Neural-network predictions for materials that may not exist.

Compound, Space group, Functional, Predicted E_g [eV]
Ba4Ca4Mn5Fe3O24, #1, ML-HSE06, 0.00
Rb2BrF, P4/nmm, ML-HSE06, 5.78